Estimates, from a fitted model

Columns: ML-estimated volume per atom [Å³]; ML-estimated Debye temperature θ_D [K]; ML-estimated compression modulus [GPa]; ML-estimated shear modulus [GPa]
BaMn2P2S7F2 is 21.7 266 36.6 18.9
ScMn is 17.72 377 76 42.2
Ba0.88Sr0.12AgF3 is 17.07 234 57 19.2
Ba4ClO6F is 19.16 251 53 21.3
CuH2Yb2Br3O2 is 17.83 197 32.5 18.5
DySiRu2 is 16.22 337 173 77
Sb0.01Sn0.99B3 is 11.96 589 127 98
Ba4ZnSe13NH19P2 is 18.24 203 20.2 10.8
Li8HfS6 is 16.44 409 44.2 30.8
Rb3SnHF8 is 17.13 221 25.3 11.7
TmSc is 27.3 231 50.1 30.4
SrZrGe2O7 is 13.95 426 108 45.4
BaCo3P3O12 is 12.33 456 75 44.7
As3N5 is 13.68 395 55 44.2
CdC12Cl10 is 19.38 178 10.8 4.60
B4Pd5 is 11.13 321 185 55
Rb2SiAs2 is 32.0 167 19.9 9.3
RbSnBiS4 is 28.3 181 22.2 13.2
KYbO2 is 15.27 372 90 49.0
ClFeSm8Te13 is 29.1 199 54 26.1
Li4Zn3As3ClO12 is 13.21 392 66 28.8
LiVCo3 is 11.80 420 140 60
orthorhombic NaTbReO4 (Pnma, #62) is 12.71 396 118 59
CsLaZnS3 is 28.8 204 26.6 16.0